Estimates from a network trained on simulations for known or invented materials (not first-principles results):

formula  theory  remark  result
junction between ZnCdSe (37.5% Zn) and In0.3125Al0.5625Ga0.125P grown on GaAs(110)  ML-HSE06 with spin–orbit coupling  this method failed a lab check  valence-band edge of Zn0.375Cd0.625Se above that of In0.3125Al0.5625Ga0.125P 0.02 eV
junction between In0.4375Ga0.5625As0.25P0.75 and InP grown on In0.625Al0.375As(001)  ML-HSE06 with spin–orbit coupling  this method failed a lab check  valence-band edge of In0.4375Ga0.5625As0.25P0.75 above that of InP 0.30 eV
In0.75Ga0.25As0.4375P0.5625/Al0.5Ga0.5As0.625Sb0.375 on InP(001)  ML-HSE06 with spin–orbit coupling  this method failed a lab check  valence-band edge of In0.75Ga0.25As0.4375P0.5625 above that of Al0.5Ga0.5As0.625Sb0.375 -0.34 eV
junction between Zn0.4375Mg0.5625S0.875Se0.125 and GaAsSb (50% Sb) grown on GaAs(110)  ML-HSE06 with spin–orbit coupling  this method failed a lab check  valence-band edge of Zn0.4375Mg0.5625S0.875Se0.125 above that of GaAs0.5Sb0.5 -2.49 eV
In0.125Ga0.875As0.8125P0.1875/In0.25Ga0.75P on GaAs(001)  ML-HSE06 with spin–orbit coupling  this method failed a lab check  valence-band edge of In0.125Ga0.875As0.8125P0.1875 above that of In0.25Ga0.75P 0.34 eV
junction between InGaAs (75% In) and ZnSTe (56.25% Te) grown on AlAs0.8125P0.1875(001)  ML-HSE06 with spin–orbit coupling  this method failed a lab check  valence-band edge of In0.75Ga0.25As above that of ZnS0.4375Te0.5625 0.51 eV
junction between GaAsSb (68.75% Sb) and In0.75Ga0.25As0.3125P0.6875 grown on InP(001)  ML-HSE06 with spin–orbit coupling  this method failed a lab check  valence-band edge of GaAs0.3125Sb0.6875 above that of In0.75Ga0.25As0.3125P0.6875 0.81 eV
junction between InAs and In0.25Al0.75As0.1875Sb0.8125 grown on InP(001)  ML-HSE06 with spin–orbit coupling  this method failed a lab check  valence-band edge of InAs above that of In0.25Al0.75As0.1875Sb0.8125 -0.37 eV
junction between InGaAs (93.75% In) and In0.75Al0.25P0.3125Sb0.6875 grown on GaSb(001)  ML-HSE06 with spin–orbit coupling  this method failed a lab check  valence-band edge of In0.9375Ga0.0625As above that of In0.75Al0.25P0.3125Sb0.6875 -0.38 eV
junction between InAs and In0.5625Ga0.4375As0.625Sb0.375 grown on GaSb(001)  ML-HSE06 with spin–orbit coupling  this method failed a lab check  valence-band edge of InAs above that of In0.5625Ga0.4375As0.625Sb0.375 -0.31 eV
junction between InAsSb (6.25% Sb) and In0.5625Al0.4375As0.9375P0.0625 grown on In0.375Ga0.625As(001)  ML-HSE06 with spin–orbit coupling  this method failed a lab check  valence-band edge of InAs0.9375Sb0.0625 above that of In0.5625Al0.4375As0.9375P0.0625 0.51 eV
junction between InGaP (25% In) and AlAs grown on Si0.5Ge0.5(001)  ML-HSE06 with spin–orbit coupling  this method failed a lab check  valence-band edge of In0.25Ga0.75P above that of AlAs 0.05 eV